Within ML-r2SCAN, tetragonal O$_{2}$Ni$_{2}$Ag [P4/mbm] is found to have an intraband plasma frequency of 2.9 eV.

Within ML-r2SCAN, orthorhombic RhGaGe [Ima2] is found to have an intraband plasma frequency of 4.2 eV.

Within ML-HSE06, tetragonal BiScTaO$_{6}$ [P4$_{2}$nm] is found to have an estimated bandgap of 0.0 eV.

the AgCl (110)/BaSnO$_{3}$ (110) interface, lattice match 3 was studied in ML-r²SCAN+rVV10 with HSE06 band edges, where its valence band offset (AgCl relative to BaSnO$_{3}$) equals 0.8 eV.